Rough figures, taken from calculations and perturbed at random

Within approximate HSE, a N monovacancy next to an O atom occupying a N lattice site in AlN is found to have a complex binding energy (O_{N}^{1-} + V_{N}^{1-} ⇌ (O_{N}-V_{N})^{2-}, > 0 is attractive) of 1.32 eV.
A Co interstitial defect next to substitutional B in Si was studied in approximate HSE, where its complex binding energy (neutral defects, > 0 is attractive) equals 1.45 eV.
Ge on Si's site next to a vacancy of Si in α-quartz SiO2 [P3221] was studied in approximate HSE (remark: Ge_Si–v_Si can rearrange into a lower defect), where its complex binding energy (neutral defects, > 0 is attractive) equals 0.61 eV.
Within approximate HSE, B on Ge's site next to S on Ge's site in diamond-cubic Ge [Fd-3m] is found to have an ε(1+/0) − Ev of 0.55 eV.
Within approximate HSE, a Ta atom occupying a Hf lattice site next to a N atom occupying an O lattice site in monoclinic HfO2 [P21/c, #14] is found to have a complex binding energy (neutral defects, > 0 is attractive) of 4.03 eV.
Within approximate HSE, Al on Ga's site next to a vacancy of Ga in InGaZnO4 [P2/m] (an ordered alloy) (remark: Al_Ga–v_Ga can rearrange into a lower defect; v_Ga can rearrange into a lower defect) is found to have a complex binding energy (Al_{Ga}^{0} + V_{Ga}^{3-} ⇌ (Al_{Ga}-V_{Ga})^{3-}, > 0 is attractive) of -0.22 eV.
Within approximate HSE, a Si atom occupying an Al lattice site next to a C atom occupying an Al lattice site in alpha-Al2O3 is found to have a complex binding energy (C_{Al}^{1+} + Si_{Al}^{1+} ⇌ (C_{Al}-Si_{Al})^{2+}, > 0 is attractive) of 0.57 eV.
An In atom occupying a Ga lattice site next to a B atom occupying a Ga lattice site in GaN was studied in approximate HSE, where its complex binding energy (B_{Ga}^{0} + In_{Ga}^{0} ⇌ (B_{Ga}-In_{Ga})^{0}, > 0 is attractive) equals 0.17 eV.
A H interstitial defect next to a Hf atom occupying a La lattice site in hexagonal La2O3 [P-3m1, #164] was studied in approximate HSE (remark: a level of Hf_La–H_i(-1) may be missing; a level of Hf_La(0) may be missing), where its complex binding energy (Hf_{La}^{0} + H_{i}^{1-} ⇌ (Hf_{La}-H_{i})^{1-}, > 0 is attractive) equals -0.26 eV.
Within approximate HSE, an O atom occupying a S lattice site next to an O atom occupying a S lattice site in 2H-MoS2 is found to have a complex binding energy (Fermi level at the conduction band minimum, > 0 is attractive) of 0.16 eV.
Within approximate HSE, substitutional Sn next to substitutional Si in cubic diamond (C) (remark: Si_C–Sn_C(-2) may not be converged) is found to have a complex binding energy (Si_{C}^{0} + Sn_{C}^{0} + 2 e⁻ ⇌ (Si_{C}-Sn_{C})^{2-}, > 0 is attractive) of -1.8 eV.
Within approximate HSE, a Ta atom occupying a Hf lattice site next to a Si atom occupying a Hf lattice site in ordered Hf0.5Zr0.5O2 [Pc, #7] (an ordered alloy) is found to have a complex binding energy (Fermi level at the host's own trapped hole's level, > 0 is attractive) of 0.34 eV.